Surrogate-model predictions

P-3m1 NiTe₂(0001) on I4/mmm VNi₃(101) was studied in estimated r²SCAN+rVV10, where its work per unit area to separate the interface into two free surfaces equals 2.76 J m-2.
I4/mcm Ni₂B(211) on F-43m GaN(111)A was studied in estimated r²SCAN+rVV10 (remark: this method failed a lab check: work of separation), where its work per unit area to separate the interface into two free surfaces equals 3.81 J m-2.